Within ML-r²SCAN+rVV10 shifted to the HSE06 gap, PrSc₂Pd₃I₃ [P2₁] is found to have an efficiency of an ideal solar cell 0.5 μm thick by direct absorption of 17.3 %.